Machine-learning estimates, not calculations

zinc-blende AsGa, (B(Ga)–S(As)) defect complex
functional: ML-HSE06
binding energy E_b for neutral pair from neutral constituents (isolated defects minus complex): -0.27 eV